# Surrogate-model predictions for known or invented materials

CrCo3Ni4 (space group I4/mmm) / ML-r²SCAN, from the Fermi surface / mean plasma frequency: 4.42 eV
CoGeTeO6 (space group P-1), (01-1) surface / ML-r²SCAN / surface energy: 0.97 J/m²
Ba6Mn7PbO18 (space group Pnma) / ML-r²SCAN / electron effective mass: 4.3 electron masses
amorphous Si89Co7Ba4 oxynitride with 43% N / ML-r²SCAN+rVV10 (remark: a learned potential made the glass) / Young's modulus: 132 GPa